{"compound": "orthorhombic Ca3InAs3", "space_group": "Pnma", "method": "ML-r2SCAN meta-GGA", "shear modulus [GPa]": 29.2}
{"compound": "cubic SrAg2", "space_group": "Fd-3m", "method": "ML-DFT (PBEsol)", "shear modulus [GPa]": 20.9}
{"compound": "orthorhombic La3HgPSe3", "space_group": "Cmmm", "method": "ML-r2SCAN+rVV10", "shear modulus [GPa]": 25.8}
{"compound": "hexagonal Zr36FePd17C18", "space_group": "P-6m2", "method": "ML-r2SCAN meta-GGA", "shear modulus [GPa]": 59}
{"compound": "triclinic NaUAgO2F4", "space_group": "P-1", "method": "ML-r2SCAN meta-GGA", "shear modulus [GPa]": 14.8}
{"compound": "monoclinic LiFeSeSO8", "space_group": "C2/m", "method": "ML-r2SCAN+U", "shear modulus [GPa]": 31.2}
{"compound": "rhombohedral CaScAgPt2", "space_group": "R-3", "method": "ML-r2SCAN meta-GGA", "shear modulus [GPa]": 28.4}
{"compound": "orthorhombic Mg2FeGaO5", "space_group": "Pmc21", "method": "ML-r2SCAN meta-GGA", "shear modulus [GPa]": 88}
{"compound": "Sn5Bi3O", "space_group": "Fmmm", "method": "ML-r2SCAN meta-GGA", "shear modulus [GPa]": 12.3}
{"compound": "orthorhombic Cu2CTe3", "space_group": "Imm2", "method": "ML-r2SCAN+rVV10", "shear modulus [GPa]": 24.8}
{"compound": "hexagonal Mg3B6C8", "space_group": "P63", "method": "ML-r2SCAN meta-GGA", "shear modulus [GPa]": 110}
{"compound": "orthorhombic Ga2Sn3Sb2PdSe7", "space_group": "Cmmm", "method": "ML-r2SCAN+rVV10", "shear modulus [GPa]": 21.7}
{"compound": "TaRhAl2", "space_group": "Cm", "method": "ML-r2SCAN meta-GGA", "shear modulus [GPa]": 94}
{"compound": "monoclinic US2(TeS4)", "space_group": "P21/c", "method": "ML-r2SCAN+D4", "shear modulus [GPa]": 9.6}
{"compound": "trigonal IrNi15Ge24", "space_group": "P3m1", "method": "ML-r2SCAN meta-GGA", "shear modulus [GPa]": 50}
{"compound": "orthorhombic Lu3HgSr6", "space_group": "Cmmm", "method": "ML-r2SCAN+rVV10", "shear modulus [GPa]": 11.8}
{"compound": "Ca7AlMo8O32", "space_group": "P1", "method": "ML-r2SCAN meta-GGA", "shear modulus [GPa]": 35.1}
{"compound": "tetragonal Cu4Au5In", "space_group": "P4/mmm", "method": "ML-r2SCAN meta-GGA", "shear modulus [GPa]": 23.2}
{"compound": "cubic LiRh2Zn", "space_group": "Fm-3m", "method": "ML-DFT (PBEsol)", "shear modulus [GPa]": 62}
{"compound": "cubic Nb4Co2Cu6Sn3Ge", "space_group": "Fm-3m", "method": "ML-r2SCAN meta-GGA", "shear modulus [GPa]": 62}
{"compound": "MoO(OH)", "space_group": "Pmn21", "method": "ML-r2SCAN+U", "shear modulus [GPa]": 66}
{"compound": "orthorhombic Sr3Co3Ge", "space_group": "Pmmn", "method": "ML-r2SCAN meta-GGA", "shear modulus [GPa]": 20.5}
{"compound": "Rb2BaMg2BeTe5", "space_group": "P-1", "method": "ML-r2SCAN meta-GGA", "shear modulus [GPa]": 9.9}
{"compound": "rhombohedral Ti3Ru4Si", "space_group": "R-3m", "method": "ML-r2SCAN meta-GGA", "shear modulus [GPa]": 134}